Estimates, from a fitted model

compound | ML-estimated bulk modulus K [GPa]
In3AsP2 is 65
Nb$_{0.26}$Mo$_{0.74}$ is 237
Li4PbO3 (space group Pbca) is 53
Pb$_{4}$Sb$_{2}$O$_{9}$ is 51
GaSn is 51
CeCoSbO is 90
Pt$_{2}$N is 262
Ga2MgC is 90
MgSb$_{3}$ is 37.4
Sc$_{0.94}$Se$_{0.06}$Sb is 66
K$_{0.96}$Na$_{1.04}$MgC$_{2}$O$_{6}$ is 57
Fe$_{2}$Sb is 105
Mg8P is 42.8
CsAuO$_{2}$ is 27.3
Hf2TeC is 158
Si$_{2}$S$_{3}$ is 19.1